Machine-learning estimates, not calculations

monoclinic HfO2, nearest-neighbor pair of Te substituting for O and a N atom occupying an O site by ML-HSE06 → binding energy associated with N_O(-1) + Te_O(+2) → N_O–Te_O(+1) 1.93 eV